# Machine-learning estimates for materials that may not exist (not simulated directly)

* TaV/a-Al2O3 stack: ML-r²SCAN (remark: a learned potential made the glass) unrelaxed work of separation 3.1 J/m²
* Os3Pt/a-ZrO2 stack: ML-r²SCAN (remark: a learned potential made the glass) unrelaxed work of separation 2.0 J/m²
* W3Bi/a-HfO2 stack, interfacial oxygen 4.5 nm⁻²: ML-r²SCAN (remark: a learned potential made the glass) unrelaxed work of separation 1.8 J/m²
* crystalline thallium/a-Al2O3 stack, interfacial oxygen 4.5 nm⁻²: ML-r²SCAN (remark: a learned potential made the glass) unrelaxed work of separation 2.0 J/m²
* OsTi/a-ZrO2 stack, interfacial oxygen 4.5 nm⁻²: ML-r²SCAN (remark: a learned potential made the glass) unrelaxed work of separation 4.2 J/m²
* Al3Mg/a-HfO2 stack, interfacial oxygen 7 nm⁻²: ML-r²SCAN (remark: a learned potential made the glass) unrelaxed work of separation 3.5 J/m²
* crystalline HfTaLa2/a-HfO2 stack: ML-r²SCAN (remark: a learned potential made the glass) unrelaxed work of separation 3.1 J/m²
* Ir3Pb/a-SiO2 stack: ML-r²SCAN (remark: a learned potential made the glass) unrelaxed work of separation 0.1 J/m²
* Ir3Y/a-HfO2 stack, interfacial oxygen 4.5 nm⁻²: ML-r²SCAN (remark: a learned potential made the glass) unrelaxed work of separation 3.5 J/m²
* ZrTi/a-Al2O3 stack: ML-r²SCAN (remark: a learned potential made the glass) unrelaxed work of separation 4.0 J/m²
* largely disordered AlHf/a-Al2O3 stack: ML-r²SCAN (remark: a learned potential made the glass) unrelaxed work of separation 3.0 J/m²
* crystalline Zr3TaN4/a-SiO2 stack: ML-r²SCAN (remark: a learned potential made the glass) unrelaxed work of separation 0.5 J/m²